Zr3Nb3MoN7 [C2/m, monoclinic]
functional: ML-r²SCAN
imaginary part of the dielectric constant at a wavelength of 633 nm: 17

ordered Hg0.25Cd0.75Te [P-4m2, tetragonal]
functional: ML-r2SCAN+rVV10
elastic modulus: 36 GPa